{"formula": "Tl (0001) coating on ZnF2 (110) (rutile structure)", "xc": "ML-r2SCAN+rVV10 with HSE06 band edges", "Schottky barrier Φ_n [eV]": 0.6}